rhombohedral Nb2IrMn6 (space group R-3m, No. 166)
functional: ML-r²SCAN
E_form: -0.1 eV/atom

orthorhombic Bi2(SO3)3 (space group Pnma, No. 62), F_{O}
functional: ML-HSE06
remark: further charges may be stable
E(+/0) - E_VBM: 2.4 eV